A fitted model's guesses (not first-principles results):

Crystal & Symmetry & Case & Method & Remark & Result \\
\hline
Ba6Y2In4Ga9 & No. 83 & - & ML-r²SCAN & - & ωp 2.2 eV \\
glassy Si0.58Mg0.42O0.96N0.41 & - & - & ML-r²SCAN & a learned potential made the glass & per-atom formation energy -2.3 eV/atom \\
CaAcAl3O7 & Cmm2 & - & ML-r²SCAN & - & optical dielectric constant calculated with r2SCAN 3.1 \\
Ta2GaC(0001)/Ba2ZnN2(101) interface & - & - & ML-r2SCAN+rVV10 & this method failed a lab check & interface separation energy 1.4 J m-2 \\
Hf5Zr2O2(401) slab & No. 12 & - & ML-GGA-PBEsol & - & WF 3.7 eV \\
C9H14P2O2 & P-1 & - & ML-HSE & - & predicted band-gap energy 5.3 eV \\
TiGeO4 & No. 65 & niobium replacing titanium, at the allowed chemical potentials that minimize its formation energy & ML-r2SCAN with HSE06 band edges & further charges may be stable & formation energy (EF = Eg/2) -0.4 eV \\
CuIn2S4 & Fd-3m & (100) surface & ML-r²SCAN & - & WF 5.8 eV \\
Sr6Y3V10Si6C4 & No. 139 & Sr/Si site exchange, charge: 0 & ML-r²SCAN & - & swap energy ΔE_swap for two nearby atoms 4.2 eV \\
PbGeO3/BiAl0.75Sc0.25O3 on a (001) LaLuO3 substrate & - & - & an ML model of a dielectric-dependent hybrid with spin–orbit coupling & this method failed a lab check & VBM of PbGeO3 relative to BiAl0.75Sc0.25O3 0.2 eV \\
Ba2TiO4(10-1) covered by Cu2ZnSnS4(100) & - & - & ML-r2SCAN+rVV10 with HSE06 band edges & - & VBM of Cu2ZnSnS4 relative to Ba2TiO4 2.2 eV \\
Y3V3GeB6 & P1 & - & ML-GGA-PBEsol & - & electrical resistivity at 300 K 59 micro-ohm cm \\
Zn(0001)/Pd2Si(11−21) stack & - & - & ML-r2SCAN+rVV10 & this method failed a lab check & work of interfacial separation per unit area 2.0 J m-2 \\
Ag2AuF8 & C2/m & - & ML-GGA-PBEsol & - & predicted band-gap energy 0.0 eV \\
Co(0001)/single-layer WSi2N4 junction & - & - & ML-r2SCAN+rVV10 & - & unrelaxed work of adhesion 0.5 J m-2 \\
lanthanum yttriate (LaYO3) & No. 5 & (210) surface plane, from the bulk band edges & ML-HSE & - & ionization energy 5.8 eV \\
C16H12N2O4S & P-1 & (010) surface, from the bulk band edges & ML-r²SCAN & - & ionization energy 5.5 eV \\
zinc metavanadate (ZnV2O6) & No. 12 & nickel replacing zinc & ML-HSE & further charges may be stable & E(0/-1) - E_VBM 3.3 eV \\
Mn2Be3CoBPd3 & No. 164 & - & ML-r²SCAN & - & ωp 4.3 eV \\
hexagonal NbN(10-11)/AgCu2PS4(110) interface & - & - & ML-r2SCAN+rVV10 & this method failed a lab check & interface separation energy 2.6 J m-2 \\
film of VN(100) on AgAlSe2(101) & - & - & ML-r2SCAN+rVV10 with HSE06 band edges & this method failed a lab check & electron barrier height 0.9 eV \\
amorphous Sb71F29 oxide & - & - & an ML model of a learned potential & - & mass density (ρ) 4.3 g/cm^3 \\
Mn4Ge8Ir3Rh & No. 186 & - & ML-r²SCAN & - & ωp 2.5 eV \\
InAs0.4375P0.5625/In0.25Al0.75As0.625Sb0.375 on GaSb(001) & - & - & ML-HSE06 with spin–orbit coupling & this method failed a lab check & VBM of InAs0.4375P0.5625 relative to In0.25Al0.75As0.625Sb0.375 -0.2 eV \\
Nb(110)/LaInO3(010) stack & - & - & ML-r2SCAN+rVV10 & this method failed a lab check & work of interfacial separation per unit area 3.4 J m-2 \\
CoVMoTeO8(10-1) slab & No. 2 & - & an ML model of the study of adsorption in HSE06 (starting from r2SCAN's structures) & - & HSE06 adsorption energy of F 0.9 eV \\
Tm2MnGe3 & Pmm2 & - & ML-r²SCAN & - & formation energy per atom -0.6 eV/atom \\
glassy La2O3-Al2O3-TiO2 (molar ratio 31.7:27:41.3) & - & - & ML-r2SCAN+rVV10 & a learned potential made the glass & E 98 GPa \\
film of TaAs(001) on CaF2(111) & - & - & ML-r2SCAN+rVV10 with HSE06 band edges & this method failed a lab check & electron barrier height 2.2 eV \\
ordered TbBiSe1.5S1.5 & No. 174 & - & ML-r²SCAN & - & G 26 GPa \\
AgHgInS3 & No. 15 & - & ML-r²SCAN & - & εs 15 \\
Ba2Ta2O7 & No. 74 & - & ML-PBEsol+U & - & optical dielectric constant 4.9 \\